Estimated by a model fitted to DFT

4H-SiC (P63mc), vacancy of Si next to interstitial Cu
functional: ML-estimated HSE06
association energy (> 0 is attractive) for n-type limit, E_F = E_c: 3.62 eV

CuAu-I ordered InGaAs2 (P-4m2), Hf on In's site next to interstitial Mn, an ordered alloy
functional: estimated HSE06
remark: shallow levels aren't counted
double donor level (2+/+) above E_v: 0.25 eV

alpha-quartz SiO2 (No. 154), complex of Na in an interstitial position and a Mg-for-Si substitution (Na_i–Mg_Si)
functional: ML-estimated HSE06
association energy (> 0 is attractive) for Mg_Si^2- + Na_i^+ ⇌ (Mg_Si–Na_i)^-: 2.6 eV

β-Ga2O3, complex of a Se-for-O substitution and a Fe-for-Ga substitution (Se_O–Fe_Ga)
functional: ML-HSE06
remark: shallow levels aren't counted
transition level (4+/2+) above E_v: 0.7 eV

monoclinic HfO2, complex of Li in an interstitial position and a Ta-for-Hf substitution (Li_i–Ta_Hf)
functional: ML-estimated HSE06
association energy (> 0 is attractive) for Ta_Hf^- + Li_i^+ ⇌ (Ta_Hf–Li_i)^0: 0.57 eV

GaN, complex of a N interstitial and a Be-for-Ga substitution (N_i–Be_Ga)
functional: ML-HSE06
remark: shallow levels aren't counted
double donor level (2+/+) above E_v: 0.87 eV

InGaZnO4 (No. 10), complex of a Hf-for-In substitution and a Hf-for-Ga substitution (Hf_In–Hf_Ga), ordered alloy structure
functional: ML-predicted HSE06
association energy (> 0 is attractive) for neutral defects: -0.03 eV

hexagonal La2O3 (No. 164), complex of an O interstitial and a Na-for-La substitution (O_i–Na_La)
functional: estimated HSE06
remark: shallow levels aren't counted
donor level (+/0) above E_v: 0.75 eV

cubic diamond (C), complex of a substitutional Te dopant and a substitutional O dopant (Te_C–O_C)
functional: ML-estimated HSE06
association energy (> 0 is attractive) for O_C^0 + Te_C^2+ ⇌ (O_C–Te_C)^2+: 3.36 eV

AlN, Cd_i diffusion, charge state +2
functional: ML-predicted r²SCAN
migration barrier: 0.95 eV

Si, complex of a substitutional Sn dopant and a substitutional Na dopant (Sn_Si–Na_Si)
functional: ML-HSE06
association energy (> 0 is attractive) for Na_Si^- + Sn_Si^0 ⇌ (Na_Si–Sn_Si)^-: 0.39 eV

zinc-blende GaAs (F-43m), Se on As's site next to interstitial Li
functional: ML-HSE06
association energy (> 0 is attractive) for E_F = E_v + E_g/2: -0.42 eV